Machine-learning estimates for real and hypothetical materials.

Compound & Symmetry & Functional & Remark & Estimated band gap [eV] \\
\hline
MnZr$_6$Cl$_{15}$ & Im$\bar{3}$m, cubic & ML-HSE06 & - & 1.32 \\
Na2SrP2O7 & C2/c & ML-HSE06 & - & 6.83 \\
Na$_4$SrY$_2$ & I4$_1$/amd, tetragonal & ML-G0W0 with spin-orbit coupling & - & 0.69 \\
Cs$_2$K$_4$Hg$_3$Se$_3$ & I4/mmm, tetragonal & ML-evGW0 & - & 2.81 \\
CaBi(AsO$_4$)Cl$_2$ & P2$_1$, monoclinic & ML-HSE06 & - & 4.96 \\
O$_3$H$_4$N$_4$ & P6$_3$/mmc, hexagonal & ML-HSE06 & - & 4.43 \\
Ba$_4$YBi$_3$O$_{12}$ & Im$\bar{3}$m, cubic & ML-HSE06 & - & 0.00 \\
Pr$_2$O$_2$S & I4/mmm, tetragonal & ML-GW (G₀W₀@r²SCAN) & 4f levels left out & 4.50 \\
U$_9$VAg$_2$Bi$_{12}$As$_2$ & P$\bar{4}$m2, tetragonal & ML-HSE06 & - & 0.00 \\
SrIn2O4 & Pnma & ML-HSE06 & - & 3.52 \\
Ca$_2$ZnO$_2$(O$_2$) & P4$_3$32, cubic & ML-HSE06 & - & 3.92 \\
CsPbSb & P3m1, trigonal & ML-HSE06 & - & 0.70 \\
PSbO$_4$ & P2$_1$/c, monoclinic & ML-HSE06 & - & 5.22 \\
AuSc$_5$S$_6$ & C2/m, monoclinic & ML-HSE06 & - & 0.00 \\
AgCoPaO$_4$ & Imma, orthorhombic & ML-HSE06 & - & 3.24 \\
C$_{28}$H$_{32}$CdN$_2$O$_4$P$_2$S$_4$ & P$\bar{1}$, triclinic & ML-HSE06 & - & 3.63 \\